Machine-learning estimates, not calculations

ScAl₃C₃ (0001) [P6₃/mmc] on top of NaBiO₃ (0001) [R3̄]; ML-predicted r2SCAN+rVV10; work of separation 3.7 J/m²
Al₂O₃ (0001) [R3̄c] on top of Ag₂BaGeS₄ (110) [I4̄2m]; ML-predicted r2SCAN+rVV10; work of separation 0.9 J/m²